Pr2WCoSi2C (Cm); ML-r2SCAN meta-GGA; rigidity modulus 65 GPa
NaLiWO4 (P4122), temperature: 300; ML-r2SCAN meta-GGA; κL (avg., isotopically pure, 300 K, r2SCAN-BTE) 1.91 W/m-K